Output of a DFT surrogate (not first-principles results).

crystal; space group; functional; elastic shear modulus [GPa]
Bi3RhO6; Ia-3; ML-DFT (r2SCAN); 37.0
Al3 Be4 Ga4 Se16 Tl1; No. 82; ML-DFT (r2SCAN); 29.5
Ni2 Sb1 Y6; No. 71; ML-DFT (r2SCAN); 28.6
N3 Ta4; No. 123; ML-DFT (PBEsol); 168